ML estimates (not calculations)

ML-r2SCAN+rVV10 run on amorphous Sn48La41Si11 oxide (remark: a learned potential made the glass) finished: ΔE_f = -2.7 eV per atom
ML-r2SCAN+rVV10 with HSE06 band edges run on Ga2SbP in I-42d, Ni dopant on a Ga site (Ni_Ga) (remark: further charges may be stable) finished: (0/+) charge transition level above the VBM = 0.0 eV
ML-r²SCAN run on LaSc9Pa2Os8 in Cc finished: plasma energy ħω_p = 1.7 eV
ML-r2SCAN+rVV10 run on bilayer TaFe2Te2 (remark: this method failed a lab check) finished: reversible work of separation per unit interface area = 0.37 J/m^2
ML-r2SCAN, quasi-harmonic to first order run on InNi4Sn4Pd3 in Cmmm finished: r²SCAN orientation-averaged coefficient of linear thermal expansion at 300 K = 14 ppm/K
ML-r2SCAN+U and HSE06 run on Rb6Y3Np9Co2O39 in P-1 finished: ε(0) = 12
ML-HSE06 run on K3InP2 in P21/c, Fe dopant on a P site (Fe_P) (remark: further charges may be stable) finished: (0/+) charge transition level above the VBM = 0.5 eV
ML-r²SCAN run on Lu3Zr/a-HfSiO4 (remark: a learned potential made the glass; this method failed a lab check) finished: effective work function of the metal on the dielectric = 3.7 eV
ML-r2SCAN+rVV10 run on amorphous W45B44Se11 (at.%) (remark: a learned potential made the glass) finished: modulus of elasticity in tension = 202 GPa
ML-r2SCAN+rVV10 run on Cs3Sr2F7 in P4/mmm finished: predicted band gap = 6.6 eV
ML-HSE06 run on Mn2CdSnSe4(010) surface in Pmn21, from the bulk band edges finished: IP = 5.8 eV
ML-r2SCAN+rVV10 with HSE06 band edges run on α-Mg3Sb2(0001) contacted by rutile IrO2(100) (remark: this method failed a lab check) finished: electron barrier height = 0.4 eV
ML-r²SCAN run on MnNb4Te4 in F-43m finished: compression modulus = 56 GPa
ML-r2SCAN with HSE06 band edges run on Nb2Se on SiGe(001) (remark: this method failed a lab check) finished: electron barrier height = 0.7 eV
ML-r2SCAN+rVV10 run on Pb(110)–1L-MoSSe (Se side down) interface finished: unrelaxed W_sep = 0.4 J/m^2
ML-r2SCAN+U run on K2Al2O(OH)6 in Aea2 finished: m_e* = 0.5 mₑ
ML-HSE06 + spin-orbit coupling run on Ga0.375In0.625As/InP heterojunction (substrate: GaAs(001)) (remark: this method failed a lab check) finished: conduction band offset (InP relative to In0.625Ga0.375As) = 0.3 eV
ML-r2SCAN+rVV10 run on Pb(111) on Ti-ended Ti3AlC2(0001) (312 MAX structure) (remark: this method failed a lab check) finished: interfacial cleavage energy = 2.7 J/m^2
ML-r2SCAN+rVV10 with HSE06 band edges run on Fd-3m LaRu2(110) on P-3m1 CaO2H2(0001) (remark: this method failed a lab check) finished: electron barrier height = 1.2 eV
ML-r²SCAN run on LaTiAs2 in R-3m finished: formation enthalpy = -1.3 eV per atom
ML-r²SCAN run on Mg9Sn2Se8 in R3m finished: predicted band gap = 0.5 eV
ML-r2SCAN+U run on Li2CdF6 in P42/mnm, at a temperature of 300 K finished: lattice thermal conductivity without isotope scattering = 2.0 W/m-K
ML-r²SCAN run on NbCu4 in I4/m, (001) surface finished: work function = 4.6 eV
ML-r2SCAN+rVV10 run on amorphous (B2O3)0.527(SiO2)0.26(HfO2)0.214 (remark: a learned potential made the glass) finished: modulus of elasticity in tension = 44 GPa